Estimates for ideal, clean interfaces

[ML-estimated r²SCAN+rVV10] I4/mcm Nb5Si3(101)/Pbcn MgNb2O6(100) junction (remark: this method failed a lab check: work of separation): interface separation energy = 2 J m⁻²
[ML-estimated r²SCAN+rVV10] Fm-3m NaCl(100)/I4/mmm Rb2HgO2(001) junction: interface separation energy = 0.3 J m⁻²
[ML-estimated r²SCAN+rVV10] P4/mmm TaRu(110)/Fm-3m Fe3Si(111) junction: interface separation energy = 4.5 J m⁻²
[ML-estimated r²SCAN+rVV10] P6_3/mmc PdTe(10-10)/P4/mmm TiAlN2(001) [rock salt (100)] junction: interface separation energy = 1.6 J m⁻²
[ML-estimated r²SCAN+rVV10] Pm-3m PrMg(100) on Fm-3m NaH(100) (remark: this method failed a lab check: work of separation): interface separation energy = 0.5 J m⁻²
[ML-estimated r²SCAN+rVV10] Im-3m Ta(111)/P-31c Ti3O(0001) junction: interface separation energy = 4.4 J m⁻²
[ML-estimated r²SCAN+rVV10] I4_1/amd Sn(100)/Pbcn Rh2S3(100) junction (remark: this method failed a lab check: work of separation): interface separation energy = 1.3 J m⁻²
[ML-estimated r²SCAN+rVV10] P6/mmm MgB2(0001) on P-3m1 La2O2S(0001) (remark: this method failed a lab check: work of separation): interface separation energy = 1.4 J m⁻²
[ML-estimated r²SCAN+rVV10] Cu(111) in contact with Y-terminated YB2(0001) (remark: this method has passed no lab check, and failed one on pairs that react): work of interfacial separation per unit area = 3 J m⁻²
[ML-estimated r²SCAN+rVV10] Ca(111) in contact with CaWO4(001) (remark: this method failed a lab check: a work of adhesion's change between two substrates): work of interfacial separation per unit area = 1.3 J m⁻²
[ML-estimated r²SCAN+rVV10] Ir(111) in contact with Ti-terminated TiB2(0001) (remark: this method has passed no lab check, and failed one on pairs that react): work of interfacial separation per unit area = 6.5 J m⁻²
[ML-estimated r²SCAN+rVV10] Sc(0001) in contact with LaAlO3(10−14) (remark: this method failed a lab check: a work of adhesion's change between two substrates): work of interfacial separation per unit area = 2.6 J m⁻²
[ML-estimated r²SCAN+rVV10] Pnma SrCaSn(100) on Pna21 ZnGeN2(100): interface separation energy = 1.8 J m⁻²
[ML-estimated r²SCAN+rVV10] Im-3m Li(110)/I4/mmm NbPd3(101) junction: interface separation energy = 2.7 J m⁻²
[ML-estimated r²SCAN+rVV10] Im-3m W(111) on R-3m Sb(0001): interface separation energy = 2.9 J m⁻²
[ML-estimated r²SCAN+rVV10] P-3m1 MgI2(01-11) on Pm-3m KMgF3(100): interface separation energy = 0.4 J m⁻²
[ML-estimated r²SCAN+rVV10] I-42d AgInTe2(110) on P2/c ScTaO4(110): interface separation energy = 0.5 J m⁻²
[ML-estimated r²SCAN+rVV10] Im-3m W(100) on Pm-3m TmIn3(110): interface separation energy = 3.3 J m⁻²
[ML-estimated r²SCAN+rVV10] P6_3/mmc Pt2Si3(10-10)/I-4 ZnAl2Te4(100) junction (remark: this method failed a lab check: work of separation): interface separation energy = 0.5 J m⁻²
[ML-estimated r²SCAN+rVV10] Nb(110) in contact with B-terminated AlB2(0001) (remark: this method has passed no lab check, and failed one on pairs that react): work of interfacial separation per unit area = 5.1 J m⁻²
[ML-estimated r²SCAN+rVV10] I-4 Cu2ZnSnSe4(100)/Pm-3m KMgF3(110) junction: interface separation energy = 0.4 J m⁻²
[ML-estimated r²SCAN+rVV10] P63/mmc Ru(0001) on I-42d CuGaTe2(110) (remark: this method failed a lab check: work of separation): interface separation energy = 2.2 J m⁻²
[ML-estimated r²SCAN+rVV10] P-62m Pd2Si(11-21) on P42/mnm MoO2(101): interface separation energy = 2.1 J m⁻²
[ML-estimated r²SCAN+rVV10] P63/mmc Os(0001) on Pm-3m NbO(100): interface separation energy = 5.1 J m⁻²
[ML-estimated r²SCAN+rVV10] P6_3/mmc Ti3SiC2(0001)/P312 SrGeTeO6(11-20) junction (remark: this method failed a lab check: work of separation): interface separation energy = 5.4 J m⁻²
[ML-estimated r²SCAN+rVV10] P6_3/mmc Nd(0001)/Cmcm VB(001) junction: interface separation energy = 3.4 J m⁻²
[ML-estimated r²SCAN+rVV10] Pnma SrCaSi(001) on Cmc21 Zn2PN3(100): interface separation energy = 1.4 J m⁻²
[ML-estimated r²SCAN+rVV10] P63/mmc Ta2GaC(0001) on Pm-3m SrTiO3(100) (remark: this method failed a lab check: work of separation): interface separation energy = 3 J m⁻²
[ML-estimated r²SCAN+rVV10] Pm-3m TmIn3(111)/P-3m1 CaZn2As2(0001) junction (remark: this method failed a lab check: work of separation): interface separation energy = 1.1 J m⁻²
[ML-estimated r²SCAN+rVV10] Im-3m W(110)/Pm-3m ScAl3(110) junction: interface separation energy = 3.6 J m⁻²
[ML-estimated r²SCAN+rVV10] Fm-3m Co2FeAl(110)/Pnma CaZrO3(010) junction (remark: this method failed a lab check: work of separation): interface separation energy = 1.3 J m⁻²
[ML-estimated r²SCAN+rVV10] Fm-3m Pb(100) on P42/mnm TiO2(101) (remark: this method failed a lab check: work of separation): interface separation energy = 0.5 J m⁻²